GaNi₇As₂ (001) [I4/mmm] was studied in an ML model of the study of adsorption in HSE06+D4 (starting from r2SCAN's structures), where its E_ads of CO (HSE06+D4) equals -2.24 eV.
Within ML-r²SCAN, K2V2Sn3Pd3O16 [Pmc21] is found to have a predicted bandgap of 0.90 eV.
Within ML-r²SCAN, TiTe/InAs(100) is found to have a specific interface energy γi of 0.03 J m-2.
Within ML-r²SCAN, MnBaF₆ [P312] is found to have an electronic dielectric constant of 2.49.
the Hg₀.₅₆₂₅Zn₀.₃₁₂₅Cd₀.₁₂₅S₀.₁₂₅Se₀.₈₇₅–Zn₀.₄₃₇₅Mg₀.₅₆₂₅S₀.₄₃₇₅Se₀.₅₆₂₅ heterointerface on InP(001) was studied in ML-HSE06 + spin-orbit coupling (remark: this method failed a lab check), where its valence band lineup (Hg₀.₅₆₂₅Zn₀.₃₁₂₅Cd₀.₁₂₅S₀.₁₂₅Se₀.₈₇₅ measured from Zn₀.₄₃₇₅Mg₀.₅₆₂₅S₀.₄₃₇₅Se₀.₅₆₂₅) equals 0.81 eV.
Within ML-r2SCAN+rVV10, non-crystalline Sn₄₂Sb₁₁Te₁₇Se₃₀ (at.%) (remark: a learned potential made the glass) is found to have a per-atom formation energy of -0.15 eV atom⁻¹.
Within ML-HSE, WPb₂O₅ (001) [C2/m] (from the bulk band edges) is found to have a VBM depth below vacuum of 7.45 eV.
Within ML-r²SCAN, non-crystalline HfO₂–Ta₂O₅–WO₃ (57 mol% HfO₂, 16.3 mol% Ta₂O₅, 26.7 mol% WO₃) (remark: a learned potential made the glass) is found to have a static k value of 15.4.
Within ML-r²SCAN, the (11-26) surface of La4SiCN4O4 [R-3m] (from the bulk band edges) is found to have a VBM depth below vacuum of 4.30 eV.
a film of hexagonal NbAu₂(112̄0) on emplectite BiCuS₂(001) was studied in ML-r2SCAN+rVV10 (remark: this method failed a lab check), where its work of separation equals 1.78 J m-2.
A neutral O vacancy in CaZrO3 [R-3c] (O-rich) was studied in ML-r2SCAN+U, where its defect formation enthalpy ΔHf equals 7.09 eV.
Within ML-r2SCAN+rVV10, KCsSiTe₃ [P2₁/c] is found to have a K0 of 13.2 GPa.